Estimates for ideal, clean interfaces

1. P63/mcm Zr5Al3C(10-11) on P63/mcm Sc5Ge3(10-11): ML-predicted r2SCAN+rVV10 work of separation 3.2 J m-2
2. Be(0001) bonded to C40-type VSi₂(11−21): ML-predicted r2SCAN+rVV10 (remark: this method has passed no lab check, and failed one on pairs that react) work of separation 2.8 J m-2
3. hexagonal Re(10-11) with a cubic RuAl(110) overlayer: ML-predicted r2SCAN+rVV10 work of separation 5.2 J m-2
4. La(001) on Re-ended ReB2(0001) (rhenium diboride structure): ML-predicted r2SCAN+rVV10 (remark: this method has passed no lab check, and failed one on pairs that react) work of separation 2.9 J m-2
5. Fm-3m CaF2(110) on P63/mmc LiO(11-20): ML-predicted r2SCAN+rVV10 work of separation 1.1 J m-2
6. cubic CdS(111)A with a hexagonal VB₂(10-11) overlayer: ML-predicted r2SCAN+rVV10 (remark: this method failed a lab check: work of separation) work of separation 1.2 J m-2
7. rhombohedral RbDyO₂(0001) with a tetragonal TbPO₄(100) overlayer: ML-predicted r2SCAN+rVV10 work of separation 0.5 J m-2
8. hexagonal MnSb(10-11) with a monoclinic Pt₆Si₅(001) overlayer: ML-predicted r2SCAN+rVV10 work of separation 2.4 J m-2
9. Fm-3m LiBr(100) on Pnma Bi2S3(100): ML-predicted r2SCAN+rVV10 work of separation 0.3 J m-2
10. I4/mcm Mo5Si3(100) on Pm-3m LaSn3(100): ML-predicted r2SCAN+rVV10 work of separation 3 J m-2
11. monoclinic Ir₄Si₅(100) with a hexagonal Mo₂GaC(0001) overlayer: ML-predicted r2SCAN+rVV10 work of separation 4 J m-2
12. cubic Li₃Sb(100) with a W(110) [Im-3m] overlayer: ML-predicted r2SCAN+rVV10 (remark: this method failed a lab check: work of separation) work of separation 1.9 J m-2
13. hexagonal Dy(0001) with a tetragonal Ta₃B₂(100) overlayer: ML-predicted r2SCAN+rVV10 work of separation 3.6 J m-2
14. Cmcm ScGe2(010) on Fm-3m YB12(110): ML-predicted r2SCAN+rVV10 work of separation 2.7 J m-2
15. rhombohedral Bi₂Te₃(0001) with a W(110) [Im-3m] overlayer: ML-predicted r2SCAN+rVV10 (remark: this method failed a lab check: work of separation) work of separation 1.9 J m-2
16. Pnma PtSi(100) on I-42m Cu2ZnSiTe4(103): ML-predicted r2SCAN+rVV10 (remark: this method failed a lab check: work of separation) work of separation 1.2 J m-2
17. CoAl(110) bonded to Fe2P-type Pd₂Si(11−21): ML-predicted r2SCAN+rVV10 (remark: this method has passed no lab check, and failed one on pairs that react) work of separation 3.2 J m-2
18. orthorhombic Rb₂P₃(001) with a trigonal Ta₂C(10-10) overlayer: ML-predicted r2SCAN+rVV10 (remark: this method failed a lab check: work of separation) work of separation 2.2 J m-2
19. tetragonal AgInSe₂(101) with a cubic NdCd(110) overlayer: ML-predicted r2SCAN+rVV10 (remark: this method failed a lab check: work of separation) work of separation 1.6 J m-2
20. cubic HoMg(100) with a rhombohedral MoB₂(10-14) overlayer: ML-predicted r2SCAN+rVV10 work of separation 3.3 J m-2
21. I-43m Pd16S7(110) on Fm-3m SrCl2(110): ML-predicted r2SCAN+rVV10 (remark: this method failed a lab check: work of separation) work of separation 0.9 J m-2
22. CuPd(110) bonded to N-terminated TaN(11−21) (ε-TaN type): ML-predicted r2SCAN+rVV10 (remark: this method has passed no lab check, and failed one on pairs that react) work of separation 2.8 J m-2
23. cubic CoAl(100) with a hexagonal NbN(10-10) overlayer: ML-predicted r2SCAN+rVV10 work of separation 4.6 J m-2
24. tetragonal YSi₂(001) with a cubic NdTe(100) overlayer: ML-predicted r2SCAN+rVV10 work of separation 1.2 J m-2